Estimates, from a fitted model

# ML-estimated thermal conductivity λ [W/(m K)]
hexagonal Hf2Cd12P7 (P-6): 1.2
orthorhombic Ca2ZnSb2 (Cmc2_1): 1.4
Cs3Mg2I7: 0.40
Pr2Zn3Sb3O7: 4.3
Mg2Ge0.71Si0.29: 3.9
BiAsSe3: 0.62
Nb0.05Pt0.965S2: 38
CeNSbSe2: 1.3
BaCuO2: 2.8
Ba6Ta2NiSe3S9: 0.61
orthorhombic SeF4 (P2_12_12_1): 1.3
Na2FeMn3O8: 3.5
AlGeLiSe4: 2.0
ZrZnP: 14
Zn3Cd4Si3Se11S2: 1.2
Rb27MnBi3Te18Se: 0.54
Tl2Ba(SeO4)2: 1.0
Pb0.69Sn0.31S: 0.70
Na2In4HgTe8: 0.56
Mg0.83Zn0.17Te: 3.3
Sc2ZnPt3S7: 4.0
CeMg2In2: 14
Sb2Se1.64S1.36: 1.0
orthorhombic NaAuBr4 (P2_12_12_1): 0.52